Machine-learning estimates for possibly hypothetical materials

With ML-r²SCAN, we obtain for a (001) slab of LiCa$_{2}$B$_{5}$O$_{10}$ in P2$_{1}$/m, #11 an ionization potential of 6.4 eV.
Calculations on a (001) slab of Zr$_{3}$InAg$_{7}$Hg$_{2}$Te$_{13}$ in I$\bar{4}$2m, #121 with ML-r2SCAN+rVV10 yield an ionization potential of 5.3 eV.
Calculations on the (100) surface of CsClF4 in I4/mcm with ML-r2SCAN+rVV10 yield an ionization potential of 7.4 eV.
Calculations on a (100) slab of Cd$_{2}$TaBAs$_{4}$ in I$\bar{4}$, #82 with ML-r²SCAN yield an ionization potential of 5.0 eV.